Output of a DFT surrogate (not simulated directly).

Ba2PdAuP2 (P-6m2) was studied in ML-r2SCAN+rVV10, where its reflectance at 633 nm equals 34.6 %.